A fitted model's guesses for materials that may not exist:

We ran ML-r2SCAN+rVV10 on amorphous As₀.₁₇S₀.₈₃ (remark: a learned potential made the glass) and found that its formation energy is 0.0 eV atom⁻¹. We ran ML-r2SCAN+rVV10 with HSE06 band edges on Im-3m Fe(110) on P21/c La2SiO5(10-1) (remark: this method failed a lab check) and found that its Schottky barrier Φ_n is 2.3 eV. When Lu4Hg2TeS7 in P6422 is calculated with ML-r2SCAN meta-GGA (remark: without LO-TO splitting), the highest Γ-point phonon frequency is 350 cm-1. When oxygen-site chlorine in CaSiO₃ in P2₁/c is calculated with ML-HSE06 hybrid DFT (remark: further charges may be stable), the (+/0) defect level above the top of the valence band is 5.3 eV. When a film of P2₁/c strontium metaniobate (010) on R-3m RbLaSe₂(10-14) is calculated with ML-r2SCAN+rVV10 (remark: this method failed a lab check), the ideal work of separation is 0.8 J/m^2. When GaCuCoSc in F-43m is calculated with ML-r2SCAN meta-GGA, the estimated energy band gap is 0.0 eV. When phosphorus-site ruthenium in Mg₆AsPN₂ in Pmn2₁ is calculated with ML-r2SCAN with HSE06 band edges (remark: further charges may be stable), the (0/-) defect level above the top of the valence band is 1.2 eV. When Sc5Sn3 on AlP(001) is calculated with ML-r2SCAN with HSE06 band edges (remark: this method failed a lab check), the Schottky barrier Φ_n is 0.3 eV. We ran ML-r2SCAN+rVV10 on a film of Fm-3m sodium bromide (100) on I4/mmm K₂MgH₄(001), fit 2 (remark: this method failed a lab check) and found that its ideal work of separation is 0.2 J/m^2. We ran ML-r2SCAN meta-GGA on Pd₈SrLa₃ in R3m and found that its estimated energy band gap is 0.0 eV. We ran ML-r2SCAN meta-GGA on amorphous Hf₀.₆₈Si₀.₂₄P₀.₀₈O₂.₀₄ (remark: a learned potential made the glass) and found that its DC dielectric constant is 12. We ran ML-HSE06 hybrid DFT on zinc-site aluminum in InZn₂AgS₄ in I-42m (remark: further charges may be stable) and found that its (+/0) defect level above the top of the valence band is 2.2 eV. We ran ML-r2SCAN meta-GGA on PtDyCl₇ in P2₁/c and found that its incompressibility is 16 GPa. We ran ML-r2SCAN meta-GGA on a single Fe ↔ Mo site swap in Mo₃FeS₄ in P-1 (charge: 0) and found that its ΔE for site exchange of a nearby atom pair is 2.0 eV. When the In₀.₁₂₅Ga₀.₈₇₅As–InAs₀.₈₇₅P₀.₁₂₅ heterointerface, pseudomorphic on GaAs(001) is calculated with ML-HSE06 with spin–orbit coupling (remark: this method failed a lab check), the band offset CBM(InAs₀.₈₇₅P₀.₁₂₅) − CBM(In₀.₁₂₅Ga₀.₈₇₅As) is -0.4 eV. We ran ML-r2SCAN+rVV10 on amorphous Hf50Li38Al12 oxide (remark: a learned potential made the glass) and found that its volumetric mass density is 6.9 g/cm3.